Machine-learning estimates, not calculations

According to ML-predicted HSE06, the interstitial Se atom carrying total charge +2 in HfZrO4 in Pc (ordered ferroelectric) has a migration energy of 1.53 eV.
At the ML-predicted HSE06 level, the Ti-on-Zr substitution adjacent to the W-on-Zr substitution in monoclinic ZrO2 shows a stabilization energy of the pair in Ti_Zr(0) + W_Zr(+1) → Ti_Zr–W_Zr(+1) of 0.14 eV.
At the ML-estimated HSE06 level, Te on N's site next to interstitial Be in wurtzite AlN (remark: shallow levels aren't counted) shows a 0/-1 ionization level above the VBM of 5.49 eV.
According to ML-estimated HSE06, platinum at a silicon site paired with interstitial chromium in silicon has a pair binding energy (Pt_Si(-1) + Cr_i(+1) → Pt_Si–Cr_i(0)) of 1.33 eV.
According to ML-HSE06, the N monovacancy and an interstitial Ga atom side by side in wurtzite GaN in P63mc has a charge-conserving binding energy for v_N(+1) + Ga_i(+2) → v_N–Ga_i(+3) of 1.27 eV.
According to ML-predicted HSE06, S on O's site next to interstitial Cl in alpha-quartz GeO2 in P3121 (remark: shallow levels aren't counted) has a +3/+1 transition level relative to the CBM (downward) of 4.65 eV.
At the ML-estimated HSE06 level, a Be_Al substitution next to Cl in place of one O atom in α-Al2O3 shows a binding energy in the neutral charge state of 8.47 eV.
According to ML-predicted HSE06, the Sb_Ga substitutional defect and substitutional P on the O site side by side in monoclinic Ga2O3 (remark: shallow levels aren't counted) has a E_C − ε(+3/+1) of 2.57 eV.
According to estimated HSE06, migration of interstitial platinum in BAs in F-43m (zinc-blende, charge 0) has a migration barrier of 1.23 eV.
According to surrogate r2SCAN, the +5 state of As_i in ZnO in P63mc (wurtzite) has an energy barrier for diffusion (excluding formation) of 2.1 eV.
According to surrogate HSE06, the first-neighbour pair formed by the W-on-Hf substitution and the W-on-Hf substitution in monoclinic HfO2 has a charge-conserving binding energy for W_Hf(0) + W_Hf(0) → W_Hf–W_Hf(0) of 0.17 eV.
According to ML-HSE06, Cu on Ga's site next to Lu on Ga's site in ZB GaAs has a binding energy in the neutral charge state of 0.13 eV.
According to ML-HSE06, a single Ga atom replacing Zn as a nearest neighbour of Sb on the Zn sublattice in zinc-blende ZnS in F-43m has a binding energy (attraction positive) for Ga_Zn(+1) + Sb_Zn(+1) → Ga_Zn–Sb_Zn(+2) of -0.26 eV.
At the ML-estimated HSE06 level, Si on N's site next to Sn on Si's site in beta-Si3N4 in P63/m (remark: shallow levels aren't counted) shows a thermodynamic charge transition level (+3/+2) from the valence band of 1.05 eV.
At the surrogate HSE06 level, one Zr atom in place of a host Cu atom as a nearest neighbour of Li at an interstitial site in cuprite Cu2O shows a reaction energy gain for Zr_Cu(0) + Li_i(+1) → Zr_Cu–Li_i(+1) of 0.24 eV.
At the estimated r2SCAN level, interstitially diffusing As with charge -1 in C (diamond-cubic) shows an energy barrier for diffusion (excluding formation) of 4.15 eV.
At the surrogate HSE06 level, a complex of chromium in place of one germanium atom and indium replacing a germanium atom in diamond-cubic Ge in Fd-3m (remark: shallow levels aren't counted) shows a position of the 0/-1 level above the VBM of 0.12 eV.
At the estimated r2SCAN level, diffusing S interstitials, q = -2 in rock-salt MgO shows a migration enthalpy of 1.66 eV.
According to ML-estimated HSE06, Al on Si's site next to Lu on Si's site in zinc-blende SiGe (an ordered alloy) has a binding energy (attraction positive) for Al_Si(-1) + Lu_Si(0) → Al_Si–Lu_Si(-1) of 0.09 eV.
According to estimated HSE06, Lu at a site normally held by C as a nearest neighbour of Be at a site normally held by Si in 4H-SiC in P63mc has a binding energy of the pair in charge state -1 of 2.88 eV.
According to ML-estimated HSE06, the Ga_Si-Li_Si complex in α-quartz SiO2 has a stabilization energy of the pair in Ga_Si(-1) + Li_Si(+1) → Ga_Si–Li_Si(0) of 2.02 eV.
At the ML-predicted r2SCAN level, Mn migration by the interstitial mechanism in HfSiO4 in I41/amd (zircon-type, charge +2) shows a diffusion barrier of 0.45 eV.
According to estimated HSE06, the first-neighbour pair formed by Li at a site normally held by In and Ge at a site normally held by In in bixbyite In2O3 in Ia-3 has an energy released by the reaction Ge_In(+1) + Li_In(0) → Ge_In–Li_In(+1) of 0.49 eV.
At the estimated HSE06 level, the C_N-Zn_B pair in c-BN (remark: shallow levels aren't counted) shows a -1/-2 charge-state transition energy above the VBM of 2.83 eV.
At the ML-estimated HSE06 level, the V_Be defect next to As at a site normally held by O in wurtzite BeO in P63mc (remark: shallow levels aren't counted) shows a transition level above valence band (+1/0) of 2.93 eV.
According to surrogate HSE06, Br on interstitial sites, q = -1 in SnO2 in P42/mnm (rutile) has a migration energy of 0.35 eV.
At the ML-estimated HSE06 level, S substituting for O immediately neighbouring La substituting for Si in Si2N2O in Cmc21 shows a fixed-charge binding energy (q = +2) of 2.39 eV.
According to ML-r2SCAN, interstitial B in the +3 charge state in GaP (zinc-blende) has a migration barrier of 1.19 eV.
At the ML-HSE06 level, magnesium on the tungsten site next to a V_Se vacancy in bulk 2H-WSe2 shows a binding energy (positive if they attract) (Mg_W(-2) + v_Se(0) → Mg_W–v_Se(-2)) of 0.63 eV.
At the ML-predicted r2SCAN level, Pd_i in charge state +1 in zinc-blende GaSb shows a migration barrier of 0.25 eV.
At the surrogate HSE06 level, a single W atom replacing Ti and N at a site normally held by O on neighbouring sites in rutile TiO2 in P42/mnm (remark: shallow levels aren't counted) shows a ε(+1/0) − E_V of 2.84 eV.